Estimated by a model fitted to DFT

Compound & System & Theory & Remark & Result \\
\hline
polar orthorhombic HfO2 & complex of Lu substituting for Hf and a N_O substitution & estimated HSE06 & - & binding energy for Lu_Hf(-1) + N_O(0) → Lu_Hf–N_O(-1) -0.11 eV \\
4H-SiC & Ga substituting for Si paired with Co at an interstitial site at nearest-neighbour distance & ML-predicted HSE06 & shallow levels aren't counted & (+1/0) level measured from the valence band maximum 1.19 eV \\